Zn2GeO4 (space group Pnma), Vac_O× center | ML-DFT-r2SCAN | total magnetic moment change ΔM upon vacancy formation 0.00 μ_B